Estimates only: a machine-learned model predicted what each named method would give, and no value below is a calculation or measurement. Some random noise has been added.

Result for a single Nb interstitial at the interface that Si(111) forms with Ta5Si3 (remark: an idealized interface), ML-r2SCAN level, interfacial dopant segregation energy: about -2.02 eV.
Going by ML-r2SCAN, the dopant segregation energy for a single Bi atom replacing Si at the amorphous TiO2/Si(001) interface (remark: an idealized interface; a learned potential made the glass) should be -0.8 eV.
The dopant segregation energy that ML-r2SCAN assigns to the Cd/Si(111) interface with a single Pd interstitial (remark: an idealized interface) is about -1.5 eV.
ML-r2SCAN | the YPd3/Si(001) interface with S on a host lattice site (remark: an idealized interface) | interfacial segregation energy | about -2.0 eV
For the PdSn3/Si(001) interface with a substitutional Al atom (remark: an idealized interface), ML-r2SCAN gives the interface segregation energy as about -1.25 eV.
Property: bulk-to-interface transfer energy (dopant energy at the best interface site minus that in the semiconductor); system: an interface between AuCu (relaxed from COD 9004223) and Ge(110) containing B on the Ge sublattice (remark: an idealized interface); ML-r2SCAN value: -0.29 eV.
The short answer is that the ML-r2SCAN bulk-to-interface transfer energy (dopant energy at the best interface site minus that in the semiconductor) for Sb on the Si sublattice placed at the amorphous Zr0.9Al0.1O1.95-on-Si(001) interface (remark: an idealized interface; a learned potential made the glass) is -0.55 eV.
The short answer is that the ML-r2SCAN interface segregation energy for an extra Na atom between lattice sites at the buried interface of Hf2Si-covered SiGe(001) (remark: an idealized interface) is about -1.44 eV.
We consider Zn at an interstitial site at the junction of amorphous B0.9Hf0.1O1.55 and Si(001) (remark: an idealized interface; a learned potential made the glass), for which the ML-r2SCAN bulk-to-interface segregation energy is -0.83 eV.
Using ML-r2SCAN, we find that the interface segregation energy (lowest-energy interface site minus semiconductor bulk site) for the ScGe/Si(110) heterointerface hosting a single Pd interstitial (remark: an idealized interface) is -1.7 eV.
